Machine-learning estimates for possibly hypothetical materials.

1. beryllium oxide [P63mc], H interstitial: ML-DFT-HSE06 (remark: further charges may be stable) E(-/0) - E_VBM 5.67 eV
2. magnesium vanadium oxide (MgVO2) [R-3m], O self-interstitial: ML-DFT-HSE06 (remark: further charges may be stable) E(-/0) - E_VBM 2.22 eV
3. AgInTeS [Cc], Cl on S's site: ML-DD-RSH-CAM (remark: further charges may be stable) E(-/0) - E_VBM 1.46 eV
4. Cu2HgSiTe2S2 [C2], O substitutional on Te: ML-DFT-HSE06 (remark: further charges may be stable) E(-/0) - E_VBM 1.00 eV
5. barium lanthanum scandium oxide (BaLa2Sc2O7) [P42/mnm], K substitutional on Ba: ML-DD-RSH-CAM (remark: further charges may be stable) E(-/0) - E_VBM 1.44 eV
6. magnesium cadmium zinc telluride (Mg2CdZn2Te5) [I-4m2], N substitutional on Te: ML-r²SCAN+rVV10 with HSE06 band edges (remark: further charges may be stable) E(-/0) - E_VBM 0.12 eV
7. scandium indium nitride (Sc2InN3) [P63/mmc], vacant N site: ML-r²SCAN+rVV10 with HSE06 band edges (remark: further charges may be stable) E(-/0) - E_VBM 2.00 eV
8. cadmium selenide [F-43m], Cl substitutional on Se: ML-DFT-HSE06 (remark: further charges may be stable) E(-/0) - E_VBM 1.88 eV
9. CdZnSi2As4 [I-4], Li substitutional on Zn: ML-r²SCAN with HSE06 band edges (remark: further charges may be stable) E(-/0) - E_VBM 0.02 eV
10. maricite-type AgMgVO4, antisite Ag on the Mg sublattice: ML-DD-RSH-CAM (remark: further charges may be stable) E(-/0) - E_VBM 1.60 eV
11. Ag2BeSiSe4 [I-4], Ni substitutional on Be: ML-DD-RSH-CAM (remark: further charges may be stable) E(-/0) - E_VBM 2.21 eV
12. tungsten molybdenum selenide (WMoSe4) [Cmm2], Hf substitutional on W: ML-r²SCAN+rVV10 with HSE06 band edges (remark: further charges may be stable) E(-/0) - E_VBM 0.17 eV
13. calcium zinc sulfide (CaZn3S4) [I-42m], vacant S site: ML-r²SCAN with HSE06 band edges (remark: further charges may be stable) E(-/0) - E_VBM 3.05 eV
14. barium tantalum oxide (Ba4Ta2O9) [P63/m], Mo substitutional on Ta: ML-DFT-HSE06 (remark: further charges may be stable) E(-/0) - E_VBM 4.20 eV
15. Ba2CaBi2 intermetallic [Cmc21], K substitutional on Ba: ML-r²SCAN+rVV10 with HSE06 band edges (remark: further charges may be stable) E(-/0) - E_VBM 0.05 eV
16. barium tetragermanate [P321], Fe substitutional on Ge: ML-r²SCAN with HSE06 band edges (remark: further charges may be stable) E(-/0) - E_VBM 2.46 eV
17. TlGaGeS3 [P21/m], vacant Ge site: ML-r²SCAN with HSE06 band edges (remark: further charges may be stable) E(-/0) - E_VBM 0.01 eV
18. bismuth yttrium telluride (BiYTe3) [P2/m], N substitutional on Te: ML-r²SCAN+rVV10 with HSE06 band edges (remark: further charges may be stable) E(-/0) - E_VBM 0.01 eV
19. La3Au3Bi4 intermetallic [I-43d], Ca substitutional on La: ML-DFT-HSE06 (remark: further charges may be stable) E(-/0) - E_VBM 0.00 eV
20. potassium lithium uranium sulfide (KLiUS3) [Cmcm], vacant Li site: ML-DFT-HSE06 (remark: further charges may be stable) E(-/0) - E_VBM 0.48 eV
21. Na3SbO3 [I-43m], C on Sb's site: ML-r²SCAN with HSE06 band edges (remark: further charges may be stable) E(-/0) - E_VBM 2.48 eV
22. Mg2TeSe [Cm], Li substitutional on Mg: ML-r²SCAN+rVV10 with HSE06 band edges (remark: further charges may be stable) E(-/0) - E_VBM 0.81 eV
23. C14H13IN2PdS [P-1], B on H's site: ML-r²SCAN with HSE06 band edges (remark: further charges may be stable) E(-/0) - E_VBM 2.26 eV
24. anticotunnite lithium oxide, C substitutional on O: ML-r²SCAN with HSE06 band edges (remark: further charges may be stable) E(-/0) - E_VBM 3.75 eV